Task: estimate the ML-DFT (PBEsol) result for Ti₈FeCoIr (space group I4/mmm).
Answer: intrinsic resistivity at 300 K 38 μΩ·cm